Predictions of a model fitted to DFT for real and hypothetical materials

Q: What does ML-r2SCAN+rVV10 give for BeCa3Ge4Sb2As6 (P-1)?
A: The isotropic average of the lattice thermal conductivity tensor at 300 K without isotopic disorder (phonon Boltzmann equation, r2SCAN meta-GGA) is 1.77 W/m·K.

Q: What does ML-r2SCAN+rVV10 give for Re(0001) on HfGeO4(001) (scheelite structure) (remark: this method failed a lab check)?
A: The ideal work of separation is 1.67 J m-2.

Q: What does ML-DFT-r2SCAN give for Re solute in Cu at 900 K?
A: The ΔG_seg at grain boundaries is -0.26 eV.

Q: What does ML-r2SCAN+rVV10 give for KRbMg2Ge4TeSe14 (P1)?
A: The modulus of elasticity in shear is 9.9 GPa.

Q: What does ML-DFT-r2SCAN give for WB on a ZnO(000-1) substrate?
A: The interface energy E_int is 1.24 J m-2.

Task: estimate the ML-DFT-r2SCAN result for LaYNi2Ga2 (Fmmm).
Answer: bulk modulus B 85 GPa

Task: estimate the ML-r2SCAN+rVV10 result for bilayer TaOsSe4 (remark: this method failed a lab check).
Answer: W_sep 0.356 J m-2

Task: estimate the ML-r2SCAN with HSE06 band edges result for a magnesium-on-zinc substitution (MgZn) in ZnCO3 (R-3c) (in the growth that favours it most) (remark: further charges may be stable).
Answer: defect formation energy at mid-gap -0.06 eV

Q: What does ML-r2SCAN+rVV10 give for I41/amd TaBO4(110) on C2/m HgCdO2(100) (remark: this method failed a lab check)?
A: The ideal work of separation is 1.02 J m-2.

Q: What does ML-r2SCAN+rVV10 with HSE06 band edges give for F-43m InAs(110) on P4/nmm BaHI(001)?
A: The valence-band offset (InAs minus BaHI) is 1.11 eV.

Q: What does ML-DD-RSH-CAM give for a magnesium-on-yttrium substitution (MgY) in YLaTe3 (Cmcm) (remark: further charges may be stable)?
A: The E(0/-1) - E_VBM is 0.00 eV.

Q: What does ML-DFT-HSE06 give for BeTlRbBr4 (P2_1/m)?
A: The estimated band gap is 4.91 eV.

Q: What does ML-r2SCAN+rVV10 give for the Cs2PtCl6(100)/Al(100) interface (remark: this method failed a lab check)?
A: The ideal work of separation is 0.18 J m-2.

Task: estimate the ML-DFT-r2SCAN result for the (100) surface of Sc12ZrAl3 (I-43m).
Answer: O adsorption energy (r2SCAN) -3.88 eV

Q: What does ML-DFT-r2SCAN give for GaMn7N2 (Fm-3m)?
A: The modulus of elasticity in shear is 80 GPa.

Task: estimate the ML-r2SCAN on a learned potential's paths result for aluminum vacancy (V_Al) diffusion in Al8HfC7 (R-3m) (path: the easiest).
Answer: migration energy ΔEm 1.27 eV

Q: What does ML-r2SCAN+rVV10 give for the (10-11) surface of SrTc2 (P63/mmc)?
A: The electron work function is 2.50 eV.

Task: estimate the ML-DFT-r2SCAN result for Bi2SmLi3 (P-3m1).
Answer: intraband plasma frequency 0.72 eV

Task: estimate the ML-r2SCAN+rVV10 result for the Td-MoTe2/1L GaTe contact.
Answer: unrelaxed work of separation W_sep 0.22 J m-2

Task: estimate the ML-DFT-r2SCAN result for ErSb on an AlGaAs2(001) substrate.
Answer: interface energy E_int 0.38 J m-2

Task: estimate the ML-DFT-HSE06 result for MgCaTe4 (P4/nbm).
Answer: high-frequency dielectric constant 9.0

Q: What does ML-DFT-r2SCAN give for Cs2Li3AlO4 (Ibam)?
A: The static k value is 10.3.

Q: What does ML-r2SCAN+rVV10 give for the TaISe5 bilayer (remark: this method failed a lab check)?
A: The W_sep is 0.274 J m-2.

Task: estimate the ML-r2SCAN+rVV10 with HSE06 band edges result for Mn on Mg's site in Ag2MgGeTe4 (I-42m) (remark: further charges may be stable).
Answer: E(+1/0) - E_VBM 0.01 eV